Surrogate-model predictions

Y₂C₃ (100) [I4̄3d]/BaWO₄ (001) [I4₁/a] junction by ML-r2SCAN+rVV10 (remark: this method failed a lab check: work of separation) -> work per unit area to separate the interface into two free surfaces 1.01 J/m²
F-43m NiMnSb(100) on Pna21 BiInO3(110) by ML-r2SCAN+rVV10 (remark: this method failed a lab check: work of separation) -> work per unit area to separate the interface into two free surfaces 1.86 J/m²
Pm-3m FeNi3(110) on P6/mmm MgB2(10-10) by ML-r2SCAN+rVV10 -> work per unit area to separate the interface into two free surfaces 5.87 J/m²
ZrH₂ (101) [I4/mmm]/Pd₃P₂S₈ (0001) [P3̄m1] junction by ML-r2SCAN+rVV10 (remark: this method failed a lab check: work of separation) -> work per unit area to separate the interface into two free surfaces 0.51 J/m²
ZrAl₃ (001) [I4/mmm]/KMgF₃ (110) [Pm3̄m] junction by ML-r2SCAN+rVV10 (remark: this method failed a lab check: work of separation) -> work per unit area to separate the interface into two free surfaces 0.75 J/m²
TbAs (100) [Fm3̄m]/Pb (110) [Fm3̄m] junction by ML-r2SCAN+rVV10 -> work per unit area to separate the interface into two free surfaces 0.68 J/m²
Im-3m Mo(100) on Pm-3m MgAg(100) by ML-r2SCAN+rVV10 -> work per unit area to separate the interface into two free surfaces 3.6 J/m²
CoSi₂ (111) [Fm3̄m]/TiRu (111) [Pm3̄m] junction by ML-r2SCAN+rVV10 -> work per unit area to separate the interface into two free surfaces 4.17 J/m²